According to ML-DFT-r2SCAN, ErS on F-terminated diamond(110) has an interfacial energy σ of -4.8 J m⁻².
At the ML-DFT-r2SCAN level, Nb$_6$ZnIr$_{11}$Ru$_{10}$ (space group #47) shows a bulk modulus B of 314 GPa.